Surrogate-model predictions

1. MoP(10-10)/AgAlS2(110): ML-r2SCAN+rVV10 (remark: this method failed a lab check: work of separation) work per unit area to separate the interface into two free surfaces 0.93 J/m2
2. FePt(100)/Mo2B(001): ML-r2SCAN+rVV10 work per unit area to separate the interface into two free surfaces 5.13 J/m2
3. Pmmn CuTe(001) on P63/mmc Os(0001): ML-r2SCAN+rVV10 work per unit area to separate the interface into two free surfaces 1.63 J/m2
4. CuS(0001)/SnO2(100): ML-r2SCAN+rVV10 (remark: this method failed a lab check: work of separation) work per unit area to separate the interface into two free surfaces 0.95 J/m2
5. Cu3Al(001)/Ga2Se3(010): ML-r2SCAN+rVV10 (remark: this method failed a lab check: work of separation) work per unit area to separate the interface into two free surfaces 1.07 J/m2
6. AuSn(0001)/hexagonal CdS(0001)B: ML-r2SCAN+rVV10 (remark: this method failed a lab check: work of separation) work per unit area to separate the interface into two free surfaces 1.19 J/m2
7. AuSn4(001)/Cr2AlC(0001): ML-r2SCAN+rVV10 work per unit area to separate the interface into two free surfaces 2.89 J/m2
8. CuAlS2(110)/PrAlO3(10-14): ML-r2SCAN+rVV10 work per unit area to separate the interface into two free surfaces 1.06 J/m2
9. Fm-3m NiSi2(111) on Cmc21 MoP2(010): ML-r2SCAN+rVV10 work per unit area to separate the interface into two free surfaces 1.65 J/m2
10. NdPt2(110)/BaMoO3(110): ML-r2SCAN+rVV10 work per unit area to separate the interface into two free surfaces 2.17 J/m2
11. TiAl3(101)/HgIn(10-14): ML-r2SCAN+rVV10 work per unit area to separate the interface into two free surfaces 2.13 J/m2
12. Pnma SrNbO3(010) on P63/mmc CuAlO2(10-10): ML-r2SCAN+rVV10 (remark: this method failed a lab check: work of separation) work per unit area to separate the interface into two free surfaces 1.15 J/m2
13. I41md NbP(001) on I-4 ZnGa2Te4(001): ML-r2SCAN+rVV10 (remark: this method failed a lab check: work of separation) work per unit area to separate the interface into two free surfaces 2.53 J/m2
14. HoMg(100)/CuCrO2(1-102): ML-r2SCAN+rVV10 (remark: this method failed a lab check: work of separation) work per unit area to separate the interface into two free surfaces 2.6 J/m2
15. VRh3(111)/Os(0001): ML-r2SCAN+rVV10 work per unit area to separate the interface into two free surfaces 6.23 J/m2
16. Sn(100)/CoGe2(201): ML-r2SCAN+rVV10 work per unit area to separate the interface into two free surfaces 1.37 J/m2